| crystal | functional | remark | form. energy [eV atom⁻¹] |
|---|---|---|---|
| a-Al₀.₅₁Si₀.₄₂Sr₀.₀₇O₀.₉₆N₀.₄₇ | ML-DFT-r2SCAN | a learned potential made the glass | -2.38 |
| a-SiO₂–MgO–Sc₂O₃ (44.4 mol% SiO₂, 38.6 mol% MgO, 17 mol% Sc₂O₃) | ML-DFT-r2SCAN | a learned potential made the glass | -3.16 |
| a-Si₀.₇₅Ti₀.₁₆Y₀.₀₉O₁.₁₇N₀.₅₂ | ML-DFT-r2SCAN | a learned potential made the glass | -2.37 |
| a-As₄₁Sb₁₆Te₄₃ (at.%) | ML-r2SCAN+D3 | a learned potential made the glass | 0.09 |
| a-Sc₂O₃–SiO₂–Y₂O₃ (34 mol% Sc₂O₃, 61.1 mol% SiO₂, 4.9 mol% Y₂O₃) | ML-DFT-r2SCAN | a learned potential made the glass | -3.33 |
| a-Ga₅₀Si₇Se₄₃ (at.%) | ML-r2SCAN+D3 | a learned potential made the glass | -0.50 |
| a-SiO₂–Y₂O₃–MgO (51.5 mol% SiO₂, 17 mol% Y₂O₃, 31.6 mol% MgO) | ML-DFT-r2SCAN | a learned potential made the glass | -3.21 |
| a-Sb₆₁Se₃₉ (at.%) | ML-r2SCAN+D3 | a learned potential made the glass | -0.09 |
| a-Al₀.₆Si₀.₄O₁.₂₈N₀.₂₈ | ML-DFT-r2SCAN | a learned potential made the glass | -2.65 |
| a-Ta₂O₅–GeO₂–Y₂O₃ (31.7 mol% Ta₂O₅, 56.1 mol% GeO₂, 12.2 mol% Y₂O₃) | ML-DFT-r2SCAN | a learned potential made the glass | -2.75 |
| a-La₂O₃–Al₂O₃–Ta₂O₅ (55 mol% La₂O₃, 37 mol% Al₂O₃, 8 mol% Ta₂O₅) | ML-DFT-r2SCAN | a learned potential made the glass | -3.42 |
| a-Ga₁₇As₃₀S₅₃ (at.%) | ML-r2SCAN+D3 | a learned potential made the glass | -0.28 |